# ML estimates for known or invented materials (not calculations)

Crystal & Symmetry & Case & Functional & Remark & Result \\
\hline
hexagonal Co(0001) on orthorhombic YAlO3(001), lattice match 2 & - & - & ML-r2SCAN+rVV10 & this method failed a lab check & separation work 1.56 J/m^2 \\
BeCdSi2Sb4 & I-4, No. 82 & cobalt dopant on an antimony site (Co(Sb)), optimal growth conditions for forming the defect & ML-r2SCAN with HSE06 band edges & further charges may be stable & formation energy with the Fermi level at midgap 2.43 eV \\
C(VF6)F & Imma & - & ML-r²SCAN & - & hole eff. mass 22.7 mₑ \\
Ca2AsAt & R-3m & (11-20) surface, from the bulk band edges & ML-HSE & - & ionisation energy 4.36 eV \\
NaCrTiO4 & Pmmn & - & ML-HSE & - & clamped-ion dielectric permittivity ε(∞) 3.83 \\
SrLuAgTe3 & P21/m, No. 11 & - & ML-r2SCAN+rVV10 & - & E_f -1.37 eV atom⁻¹ \\
Mg3Al2S6 & C2, No. 5 & - & ML-DD-r2SCANH with spin-orbit coupling & - & predicted band gap E_g 5.28 eV \\
Sr3Li2Al4N3 & R-3m, No. 166 & - & ML-r²SCAN & - & E_f -0.72 eV atom⁻¹ \\
Gd2Mg2O5 & Pnnm, No. 58 & at a temperature of 300 K & ML-r²SCAN & - & isotopically pure κ_ph 4.2 W/mK \\
Y2Ti2O5Se2 & I4/mmm, No. 139 & - & ML-HSE & - & clamped-ion dielectric permittivity ε(∞) 5.99 \\
P63/mmc V2AlC(0001) on Cmm2 V2MoO8(100) & - & - & ML-r2SCAN+rVV10 & this method failed a lab check & separation work 4.43 J/m^2 \\
TiN(001) deposited on SrF2(110) & - & - & ML-r2SCAN+rVV10 & this method failed a lab check & ideal work of separation (W_sep) 0.67 J/m^2 \\
Sc & Fm-3m & dilute Hf solute & ML-r²SCAN & - & heat of solution with respect to the pure elemental solute 0.41 eV \\
NaTaO3/KTaO3 on YInO3(001) & - & - & an ML model of a dielectric-dependent hybrid + spin-orbit coupling & this method failed a lab check & valence-band offset (NaTaO3 minus KTaO3) -0.04 eV \\
Y2FeRh2Ir2B4 & Fmmm, No. 69 & - & ML-r²SCAN & - & intraband plasma frequency 2.69 eV \\
CsRb2Bi2Cl9 & R32, No. 155 & - & ML-r2SCAN+rVV10 & - & hole eff. mass 1.05 mₑ \\
Gd3HfO5N & Cmc21, No. 36 & neutral oxygen vacancy defect (v(O)), under oxygen-rich conditions & ML-r²SCAN & - & ΔE_f 6.50 eV \\
Pr3Hf4Pd6O14 & P-31m & - & ML-r²SCAN & - & bulk modulus B 152 GPa \\
K3PtF7 & P213, No. 198 & - & ML-r²SCAN & - & clamped-ion dielectric permittivity ε(∞) 2.20 \\
La2Co2Si & C2/c, No. 15 & - & ML-GGA-PBEsol & - & E_f -0.41 eV atom⁻¹ \\
Ga3Sn3MoO12 & P4mm, No. 99 & - & ML-r²SCAN & without LO-TO splitting & highest optical phonon frequency at Γ 767 cm^-1 \\
Sr4Bi2S & I4/mmm, No. 139 & - & ML-r²SCAN & - & electron effective mass m* 0.193 mₑ \\
RhNiB2 & Pnma, No. 62 & - & ML-r²SCAN & - & Drude plasma frequency calculated with r2SCAN 3.40 eV \\
amorphous Si43La42Y15 oxide & - & - & an ML model of a learned potential & - & volumetric mass density 4.67 g/cm³ \\